Estimated by a model fitted to DFT

ZnO in P63mc, Fe_Zn-V_Zn pair with charge 0, wurtzite; surrogate r2SCAN; migration energy 1.33 eV
α-quartz germanium dioxide, diffusion of interstitial vanadium, net charge 0; ML-predicted r2SCAN meta-GGA; migration barrier 0.8 eV
SiC in F-43m, Co migration by the interstitial mechanism, 3C, charge +3; ML-HSE06; migration enthalpy 3.59 eV
Al2O3, +3 state of the interstitial Br atom, corundum; ML-predicted r2SCAN; migration barrier 2.73 eV